Estimates for ideal, clean interfaces

Within ML-predicted r²SCAN+rVV10, Pm-3m ZrRh3(110) on C2/m Pt3Si(10-1) is found to have a work of separation of 4.7 J/m2. Pnma GeSe(100) on R-3m Th3N4(0001) was studied in ML-predicted r²SCAN+rVV10, where its work of separation equals 0.69 J/m2. Within ML-predicted r²SCAN+rVV10, the tetragonal ScVO4(110)/rhombohedral BaTiF6(11-20) interface is found to have a work of separation of 0.44 J/m2. Within ML-predicted r²SCAN+rVV10, the orthorhombic ZrTe5(010)/tetragonal Ba2ZnN2(101) interface (remark: this method failed a lab check: work of separation) is found to have a work of separation of 0.55 J/m2. the hexagonal MoN(10-10)/cubic SrTl(100) interface was studied in ML-predicted r²SCAN+rVV10, where its work of separation equals 1.94 J/m2. the rock-salt ErAs(100)/cubic Co2MnSi(110) interface was studied in ML-predicted r²SCAN+rVV10, where its work of separation equals 2.13 J/m2. Within ML-predicted r²SCAN+rVV10, the hexagonal BaAgP(11-20)/orthorhombic GeSe(100) interface is found to have a work of separation of 0.81 J/m2. Within ML-predicted r²SCAN+rVV10, the L21 Co2FeAl(110)/tetragonal NbP(103) interface is found to have a work of separation of 3.37 J/m2. Within ML-predicted r²SCAN+rVV10, the La(001)/Ni2B(101) interface (remark: this method has passed no lab check, and failed one on pairs that react) is found to have a work of separation of 3.46 J/m2. Within ML-predicted r²SCAN+rVV10, the α-Pt2Si(112)/cubic PbS(100) interface (remark: this method failed a lab check: work of separation) is found to have a work of separation of 1.07 J/m2. Within ML-predicted r²SCAN+rVV10, the L12 NbIr3(110)/cubic NaCl(110) interface (remark: this method failed a lab check: work of separation) is found to have a work of separation of 1.18 J/m2. the monoclinic ZrS3(001)/monoclinic MgWO4(110) interface was studied in ML-predicted r²SCAN+rVV10, where its work of separation equals 0.33 J/m2. TiN(001) on ScN(001) (rock salt structure) was studied in ML-predicted r²SCAN+rVV10 (remark: this method failed its lab check), where its work of separation equals 0.86 J/m2. the C15 ZrW2(110)/tetragonal FePt(100) interface was studied in ML-predicted r²SCAN+rVV10, where its work of separation equals 5.99 J/m2. Within ML-predicted r²SCAN+rVV10, the trigonal Mg3Nb6O11(01-12)/rock-salt LiI(100) interface is found to have a work of separation of 0.8 J/m2. the hexagonal TiSe(10-10)/rutile RuO2(100) interface was studied in ML-predicted r²SCAN+rVV10, where its work of separation equals 3 J/m2. Within ML-predicted r²SCAN+rVV10, the hexagonal Ti(10-10)/cubic Ge(100) interface (remark: this method failed a lab check: work of separation) is found to have a work of separation of 3.56 J/m2. Within ML-predicted r²SCAN+rVV10, P63/mmc Sr(10-11) on I4/mcm Hf2Si(101) is found to have a work of separation of 1.51 J/m2. Within ML-predicted r²SCAN+rVV10, the C15 PrMg2(110)/cubic AuZn(110) interface is found to have a work of separation of 2.51 J/m2. the cubic Ba3SnO(111)/cubic CuBr(111)A interface was studied in ML-predicted r²SCAN+rVV10 (remark: this method failed a lab check: work of separation), where its work of separation equals 1.61 J/m2. the sulvanite-type Cu3VSe4(100)/tetragonal ZnSiAs2(100) interface was studied in ML-predicted r²SCAN+rVV10, where its work of separation equals 0.45 J/m2. Within ML-predicted r²SCAN+rVV10, the fcc Au(100)/CaCu5-type ThIr5(11-21) interface is found to have a work of separation of 3.15 J/m2. Within ML-predicted r²SCAN+rVV10, I-42d ZnCN2(110) on P-62m SrAs(10-10) is found to have a work of separation of 0.93 J/m2. the fcc Au(100)/Heusler Co2FeSi(100) interface was studied in ML-predicted r²SCAN+rVV10, where its work of separation equals 3.49 J/m2.